ML-r2SCAN gives YLa3O6 (R3c) (remark: without LO-TO splitting) a top zone-centre optical mode of 548 cm^-1.
ML-PBEsol+U gives Sr4TiGeO8 (Cmmm, no. 65) (remark: without LO-TO splitting) a top zone-centre optical mode of 759 cm^-1.
ML-r2SCAN gives Ta3AsO10 (P1, no. 1) (remark: without LO-TO splitting) a top zone-centre optical mode of 982 cm^-1.
ML-r2SCAN gives SrSb3 (C2/m, no. 12) (remark: without LO-TO splitting) a top zone-centre optical mode of 166 cm^-1.
ML-r2SCAN+rVV10 predicts that SrTe3 (P-421m, no. 113) (remark: without LO-TO splitting) has a top zone-centre optical mode of 169 cm^-1.
ML-r2SCAN predicts that BaF2 (Fm-3m, no. 225) (remark: without LO-TO splitting) has a top zone-centre optical mode of 254 cm^-1.
ML-r2SCAN+rVV10 predicts that Tl4GeS4 (Cc, no. 9) (remark: without LO-TO splitting) has a top zone-centre optical mode of 382 cm^-1.
ML-r2SCAN gives K2HfTe3 (C2/m, no. 12) (remark: without LO-TO splitting) a top zone-centre optical mode of 171 cm^-1.
ML-r2SCAN+U gives EuAlH5 (P212121, no. 19) (remark: without LO-TO splitting) a top zone-centre optical mode of 1784 cm^-1.
ML-r2SCAN gives LaGeSbO6 (P312, no. 149) (remark: without LO-TO splitting) a top zone-centre optical mode of 702 cm^-1.
ML-r2SCAN gives LiNbTeO6 (R3, no. 146) (remark: without LO-TO splitting) a top zone-centre optical mode of 871 cm^-1.
ML-r2SCAN predicts that GeV2O7 (Pa-3, no. 205) (remark: without LO-TO splitting) has a top zone-centre optical mode of 1061 cm^-1.
ML-r2SCAN gives NaCa3Gd2PO9 (P-3m1, no. 164) (remark: without LO-TO splitting) a top zone-centre optical mode of 880 cm^-1.
ML-r2SCANh gives K6Li3CuGe2Se9 (P1, no. 1) (remark: without LO-TO splitting) a top zone-centre optical mode of 373 cm^-1.
ML-r2SCAN predicts that RuAuAl2 (P4/mmm, no. 123) (remark: without LO-TO splitting) has a top zone-centre optical mode of 339 cm^-1.
ML-r2SCAN gives Li2MgH4 (I4/mmm) (remark: without LO-TO splitting) a top zone-centre optical mode of 1423 cm^-1.
ML-r2SCAN+U gives Co7Bi7Au2O29 (R-3m, no. 166) (remark: without LO-TO splitting) a top zone-centre optical mode of 678 cm^-1.
ML-r2SCAN gives anti-ReO3 Cu3N (remark: without LO-TO splitting) a top zone-centre optical mode of 657 cm^-1.
ML-r2SCAN+rVV10 predicts that C18H13Cl2NO3 (P-1, no. 2) (remark: without LO-TO splitting) has a top zone-centre optical mode of 3137 cm^-1.
ML-r2SCAN gives AcCuTh2N4 (Cmcm, no. 63) (remark: without LO-TO splitting) a top zone-centre optical mode of 649 cm^-1.
ML-r2SCAN+rVV10 predicts that CsB(NH2)4 (P4/n, no. 85) (remark: without LO-TO splitting) has a top zone-centre optical mode of 3642 cm^-1.
ML-r2SCAN predicts that Li2Al3ZnAgO7 (C2/m, no. 12) (remark: without LO-TO splitting) has a top zone-centre optical mode of 765 cm^-1.
ML-r2SCAN gives In2GaVO6 (P-6m2, no. 187) (remark: without LO-TO splitting) a top zone-centre optical mode of 682 cm^-1.
ML-r2SCAN gives Sc4Ti3O12 (R-3) (remark: without LO-TO splitting) a top zone-centre optical mode of 762 cm^-1.